Machine-learning estimates, not calculations

* InTe(100)/La2O2S(01-11) interface: surrogate r2SCAN+rVV10 (remark: this method failed a lab check: work of separation) work of separation 0.5 J/m²
* Pa(110)/Rh2P(111) interface: surrogate r2SCAN+rVV10 work of separation 4.12 J/m²
* Ni(110)/ScTe(10-13) interface: surrogate r2SCAN+rVV10 work of separation 3.18 J/m²
* Fm-3m LaSe(100) on P63/mmc AlTi4N3(0001): surrogate r2SCAN+rVV10 work of separation 2.07 J/m²
* Nb3Te(110)/CdZnTe2(112) [zincblende (110)] interface: surrogate r2SCAN+rVV10 (remark: this method failed a lab check: work of separation) work of separation 2.09 J/m²
* FeB(110)/Mg(0001) interface: surrogate r2SCAN+rVV10 work of separation 1.77 J/m²
* Rh(001)/molybdenum disilicide-type MoSi2(101) interface: surrogate r2SCAN+rVV10 (remark: this method has passed no lab check, and failed one on pairs that react) work of separation 5.11 J/m²
* Ba(110)/TiO2(001) (brookite type) interface: surrogate r2SCAN+rVV10 (remark: this method failed a lab check: a work of adhesion's change between two substrates) work of separation 1.71 J/m²
* Pm-3m CoAl(110) on P63/mmc V2AlC(0001): surrogate r2SCAN+rVV10 work of separation 4.99 J/m²
* BaMg2Sb2(0001)/CaZn2As2(0001) interface: surrogate r2SCAN+rVV10 work of separation 0.92 J/m²
* Rh2P(111)/Li(111) interface: surrogate r2SCAN+rVV10 work of separation 2.32 J/m²
* I-42d MgSiAs2(100) on C2/m MnPS3(001): surrogate r2SCAN+rVV10 work of separation 0.38 J/m²